# Properties predicted by machine learning for known or invented materials

ZnMnIn2Br6 (space group P1); ML-r²SCAN+U+rVV10 shifted to the HSE06 gap; ideal solar cell efficiency for a 0.5 μm thick absorber with direct absorption only 1.0 %
CsMnF3 (cesium manganese fluoride) (space group P-4n2); ML-r²SCAN+U; electron effective mass along [001] 0.47 m_e
Hf8H5N3 (space group R-3m); ML-DFT (r2SCAN) (remark: probably metallic, and in good metals electrons carry most of the heat); lower limit of lattice thermal conductivity 1.08 W m-1 K-1
ScAuRhSi3 (space group I4/mmm); ML-DFT (r2SCAN); interband part of Im ε(ω) at a photon energy of 2 eV 19.0